Q: What does ML-r²SCAN give for LaPSe (Pnma, No. 62)?
A: The electron effective mass m* is 0.4 m_0.

Q: What does ML-r²SCAN give for Sc₂P₃N₇ (P4̄2₁m, No. 113)?
A: The electron effective mass m* is 1.3 m_0.

Q: What does ML-r2SCAN+rVV10 give for Rb₂GeSe₃ (C2/m, No. 12)?
A: The electron effective mass m* is 1.1 m_0.

Q: What does ML-r2SCAN+rVV10 give for KInSbH (R3m, No. 160)?
A: The electron effective mass m* is 0.12 m_0.

Q: What does ML-r2SCAN+rVV10 give for C₈H₁₈Br₄O₅ (C2, No. 5)?
A: The electron effective mass m* is 5 m_0.

Task: estimate the ML-r2SCAN+rVV10 result for SrCa7Mg8Bi8I8 (R-3m).
Answer: electron effective mass m* 0.3 m_0

Task: estimate the ML-r²SCAN result for Sr3Y2CrO9 (Immm).
Answer: electron effective mass m* 4 m_0

Task: estimate the ML-r²SCAN result for HgUO₃F (P2₁/m, No. 11).
Answer: electron effective mass m* 10 m_0

Task: estimate the ML-r2SCAN+rVV10 result for TlUTe₂Cl (P2₁/m, No. 11).
Answer: electron effective mass m* 6 m_0

Q: What does ML-r²SCAN give for Ca₄SnO₅ (P2₁/c, No. 14)?
A: The electron effective mass m* is 0.7 m_0.

Task: estimate the ML-r2SCAN+rVV10 result for CaGe₄H₈Cl₂ (C2/m, No. 12).
Answer: electron effective mass m* 0.6 m_0

Task: estimate the ML-r2SCAN+rVV10 result for InHF₂ (I4/mcm, No. 140).
Answer: electron effective mass m* 0.4 m_0

Q: What does ML-r2SCAN+rVV10 give for Tc₂O₇ (P2₁2₁2₁, No. 19)?
A: The electron effective mass m* is 7 m_0.

Task: estimate the ML-r²SCAN result for MgScO(BO₃) (P1̄, No. 2).
Answer: electron effective mass m* 4 m_0

Q: What does ML-r2SCAN+rVV10 give for Cs₂SrAg₄Sb₂Cl₁₄ (P2₁, No. 4)?
A: The electron effective mass m* is 1.3 m_0.

Task: estimate the ML-r²SCAN result for NaCuF3 (Cc).
Answer: electron effective mass m* 9 m_0

Task: estimate the ML-r2SCAN+rVV10 result for C₉H₁₁N₃O₂S (P1̄, No. 2).
Answer: electron effective mass m* 6 m_0

Q: What does ML-HSE06 with spin-orbit coupling where it matters, over all directions give for Ba₈AuP₅ (I4̄, No. 82)?
A: The electron effective mass m* is 1.4 m_0.

Q: What does ML-r2SCAN+U+rVV10 give for Cs2CaMnTlCl7 (P3m1)?
A: The electron effective mass m* is 2.1 m_0.

Q: What does ML-r2SCAN+rVV10 give for Pb₁₈H₂₂N₄O₈ (P1̄, No. 2)?
A: The electron effective mass m* is 0.6 m_0.

Task: estimate the ML-r2SCAN+rVV10 result for BiSbOTe₂ (P4/nmm, No. 129).
Answer: electron effective mass m* 0.15 m_0

Q: What does ML-r2SCAN+rVV10 give for KNpBr₆ (C2/m, No. 12)?
A: The electron effective mass m* is 5 m_0.

Q: What does ML-r²SCAN give for Ba2CaAlO4F (Fmmm)?
A: The electron effective mass m* is 0.9 m_0.

Q: What does ML-r2SCAN+U+rVV10 give for Fr₈MoW₃I₁₆F₈ (P3m1, No. 156)?
A: The electron effective mass m* is 9 m_0.